{"compound": "NiSb2O4", "space_group": "P4_2/mbc, #135", "method": "ML-HSEsol", "formation enthalpy [eV atom⁻¹]": -1.4}